These calculated values have been blurred a little, so none is exact.

Note that the approximate DFT-r2SCAN ε(+/0) − E$_{v}$ for the fluorine–vacancy complex (F$_\text{O}$–v$_\text{Zr}$) in monoclinic ordered Hf$_{0.5}$Zr$_{0.5}$O$_{2}$ (Pc, ordered alloy phase) (remark: F_O–v_Zr(+1) can rearrange into a lower defect; the host may rearrange around F_O–v_Zr(+1); the host may rearrange around F_O–v_Zr(0); F_O–v_Zr can rearrange into a lower defect) is about 0.37 eV.
Q: What is the approximate DFT-r2SCAN ε(0/2-) − E$_{v}$ for the boron–vacancy complex (B$_\text{Si}$–v$_\text{N}$) in sinoite (disilicon dinitride oxide) (remark: B_Si–v_N can rearrange into a lower defect)? A: 4.91 eV.
The table lists the approximate DFT-HSE06 ε(+/0) − E$_{v}$ for the lanthanum–magnesium complex (La$_\text{Al}$–Mg$_\text{Al}$) in alpha-aluminium oxide (remark: the host may rearrange around La_Al–Mg_Al(+1)) as 0.20 eV.
We report the approximate DFT-r2SCAN ε(2+/0) − E$_{v}$ for Si on Al's site next to interstitial H in rhombohedral LaAlO3 (R-3c) (remark: Si_Al–H_i(+2) is lower with its parts further apart) as 2.92 eV.
Approximate DFT-HSE06 predicts the ε(0/-) − E$_{v}$ for the nitrogen–sulfur complex (N$_\text{O}$–S$_\text{O}$) in wurtzite zinc(II) oxide (remark: N_O–S_O can rearrange into a lower defect) to be about 1.50 eV.
The approximate DFT-r2SCAN ε(+/-) − E$_{v}$ for a fluorine-for-oxygen substitution in zircon-type hafnium orthosilicate (remark: the host may rearrange around F_O(-1)) is 4.6 eV.
In this work, the ε(+/-) − E$_{v}$ for the nitrogen–vacancy complex (N$_\text{O}$–v$_\text{O}$) in alpha-stannous oxide at the approximate DFT-HSE06 level is 0.39 eV.
As for the carbon–germanium complex (C$_\text{O}$–Ge$_\text{Si}$) in low quartz (silicon dioxide) (remark: C_O–Ge_Si can rearrange into a lower defect), the ε(-/2-) − E$_{v}$ with approximate DFT-r2SCAN comes out at 5.05 eV.
The approximate PBE0 value of the ε(0/2-) − E$_{v}$ for the magnesium–hydrogen complex (Mg$_\text{B}$–H$_\text{i}$) in cubic boron nitride is about 5.0 eV.
